Al₀.₅Ga₀.₅As₀.₈₁₂₅Sb₀.₁₈₇₅/In₀.₄₃₇₅Al₀.₁₈₇₅Ga₀.₃₇₅As₀.₃₇₅P₀.₆₂₅, (001) orientation, at the in-plane lattice constant of InP; ML-HSE06 + SOC (remark: this method failed a lab check); valence band lineup (Al₀.₅Ga₀.₅As₀.₈₁₂₅Sb₀.₁₈₇₅ measured from In₀.₄₃₇₅Al₀.₁₈₇₅Ga₀.₃₇₅As₀.₃₇₅P₀.₆₂₅) 0.26 eV